ML estimates (not calculations):

Calculations on C₄Sr₆Te₆ (space group P1̄) with ML-r2SCAN+rVV10 yield a m_h* of 0.9 m₀.